Output of a DFT surrogate for materials that may not exist

compound; space group; functional; plasma frequency ωp [eV]
Li₃Tm₃In₄AgSnRh₄; Cm; ML-DFT-r2SCAN; 3.95
ordered Hf₀.₅Zr₀.₅Ni; Pnma; ML-DFT-r2SCAN; 2.54
Mg₃AgIn₂; P4/mmm; ML-DFT-r2SCAN; 8.27
Ti₃Nb₂Ir; Cmmm; ML-DFT-r2SCAN; 4.22
Ti3IrPdIn3; P-6; ML-DFT-r2SCAN; 2.57
LaO2Al3; P6/mmm; ML-DFT-r2SCAN; 4.56
Zr₆GaGeN; Fm3̄m; ML-DFT-r2SCAN; 2.52
MgGa₆As₆Ir₁₁; P4/nmm; ML-DFT-r2SCAN; 3.63